Surrogate-model predictions

With surrogate DFT-HSE06, we obtain for the Fᵢ–v_P pair in indium(III) phosphide (InP) a binding energy Eb for neutral pair from neutral constituents (energy released on pairing) of 2.34 eV.
Calculations on the Fᵢ–N_B pair in h-boron nitride with ML-predicted DFT-HSE06 yield a binding energy Eb for neutral pair from neutral constituents (energy released on pairing) of 3.95 eV.
Calculations on interstitial F next to interstitial Ni in diamond cubic Si [Fd-3m] with estimated DFT-HSE06 yield a binding energy Eb for Fᵢ⁺¹ + Niᵢ⁰ -> (Fᵢ–Niᵢ)⁺¹ (energy released on pairing) of 0.21 eV.
With ML-DFT-HSE06, we obtain for K on Zr's site next to interstitial O in monoclinic ZrO2 [P21/c] a binding energy Eb for neutral pair from neutral constituents (energy released on pairing) of 1.63 eV.